Machine-learning estimates, not calculations

When H migration by the interstitial mechanism in In2O3 in Ia-3 (bixbyite, charge +1) is calculated with estimated HSE06 hybrid DFT, the migration barrier is 0.99 eV.